Predictions of a model fitted to DFT for materials that may not exist (not first-principles results)

We ran ML-r²SCAN on tetragonal calcium silver bismuth antimonide CaAg2BiSb in No. 129 and found that its shear modulus is 16 GPa.

When K2O5 in C2 is calculated with ML-r2SCAN+rVV10, the shear modulus is 10 GPa.